ML-r2SCAN+rVV10 predicts that quartz-type AlAsO4(01-12) on a B1 NdSb(100) substrate (remark: this method failed a lab check) has a work of separation of 1.24 J/m².

ML-r2SCAN gives Y4Lu6B20Ir25 (P-31m) a plasma frequency of 2.75 eV.

ML-r2SCAN gives ZrAu4Mg (C2/m) a plasma frequency of 4.41 eV.

ML-r2SCAN+rVV10 with HSE06 band edges predicts that monolayer ZrSe3 on a TiS2 electrode (remark: this method failed a lab check) has an electron barrier of 1.04 eV.

ML-r2SCANh gives Zn3TiRb2O6 (R3m) a predicted band gap of 3.83 eV.

ML-r2SCAN+rVV10 gives amorphous Si0.71H0.15C0.14 (1.978 g/cm3) (remark: a learned potential made the glass) a formation energy of 0.29 eV/atom.

ML-PBEsol predicts that Ir6Nb15Mn (Cm) has a resistivity at 300 K of 59 μΩ cm.

ML-HSE06 predicts that the (0001) surface of CoBO3 (R-3c) (from the bulk band edges) has an ionization potential of 8.66 eV.

ML-r2SCAN predicts that the a-SiO2/a-HfO2 interface with C–Ba oxide interlayer (cation ratio 75:25) (remark: a learned potential made the glass; this method failed a lab check; the HfO2 is largely crystalline) has a threshold shift of -0.971 V.

ML-r2SCAN+rVV10 predicts that Al4SnO7 (Pc) has a hole mass of 4.1 m_e.

ML-r2SCAN predicts that a neutral vacant calcium site in Rh2Ca2Si (C2/c) (Ca-rich growth conditions) has a formation energy of 2.54 eV.

ML-r2SCAN+rVV10 with HSE06 band edges gives Cd(0001) bonded to LaScO3(001) (orthorhombic perovskite structure) an electron barrier of 2.39 eV.

ML-r2SCAN+rVV10 gives amorphous Ge20Se15Te65 (remark: a learned potential made the glass) a density of 5.23 g/cm³.

ML-r2SCAN predicts that Nb4Zn12Ni15Sn2O39 (R3) has a bulk modulus of 166 GPa.

ML-r2SCAN gives Pd5Cr2 (C2/c) a formation energy of -0.14 eV per atom.

ML-r2SCAN+rVV10 with HSE06 band edges predicts that the fcc Cu(100)/cubic NaF(100) interface (remark: this method failed a lab check) has an electron barrier of 3.72 eV.

ML-r2SCAN+rVV10 predicts that In2GeRh2S8 (F-43m) has a formation energy of -0.58 eV per atom.

ML-r2SCAN predicts that MnHfSr5B2O11 (P-3m1) has a bulk modulus of 111 GPa.

ML-r2SCAN with HSE06's shift predicts that amorphous Ga35Ge16Se30Te19 (remark: a learned potential made the glass; this method failed a lab check) has a predicted Tauc gap of 1.07 eV.

ML-r2SCAN+rVV10 predicts that SnMnBi2S6 (C2/m) has a bulk modulus of 41.8 GPa.

an ML model of the study of a defect (r2SCAN+rVV10, against HSE06's band edges) predicts that Al on Mg's site in MgZnTe2 (P-4m2) (remark: further charges may be stable) has a defect's formation energy in mid-gap, under the growth that favours it of 0.01 eV.

ML-r2SCAN with hybrid band edges gives amorphous Y0.8Si0.2O1.37N0.15 on top of 3C-SiC (remark: a learned potential made the glass; this method failed a lab check) an electron barrier of 2.69 eV.

ML-r2SCAN with hybrid band edges gives amorphous Nb0.7Y0.3O2.2 on top of 4H-SiC (remark: a learned potential made the glass; this method failed a lab check) an electron barrier of -0.26 eV.

ML-r2SCAN+rVV10 predicts that Cs2GeTe3 (Cmc2_1) has a hole mass of 1.37 m_e.